Values estimated by a neural network for real and hypothetical materials

crystal, theory, remark, work of separation [J/m²]
"film of cubic CoGa(110) on hexagonal manganese antimonide (10-10), lattice match 2", ML-r²SCAN+rVV10, this method failed a lab check, 1.83
film of hexagonal vanadium aluminum carbide (0001) on t-HfO2(101), ML-r²SCAN+rVV10, this method failed a lab check, 2.35
film of tetragonal FeNi(001) on face-centered cubic palladium(100), ML-r²SCAN+rVV10, this method failed a lab check, 4.96
film of hexagonal lanthanum fluoride selenide (10-10) on tetragonal niobium dioxide (100), ML-r²SCAN+rVV10, this method failed a lab check, 0.79
film of tetragonal InPS4(100) on hexagonal zinc oxide (11-20), ML-r²SCAN+rVV10, this method failed a lab check, 0.44
P42/m La2Pd2O5(100) on Pm-3m MgAu(100), ML-r²SCAN+rVV10, this method failed a lab check, 2.28
film of monoclinic molybdenum ditelluride (001) on zircon-type yttrium orthovanadate (100), ML-r²SCAN+rVV10, this method failed a lab check, 0.35
film of rhombohedral yttrium oxyfluoride (0001) on tetragonal copper indium diselenide (103), ML-r²SCAN+rVV10, this method failed a lab check, 0.37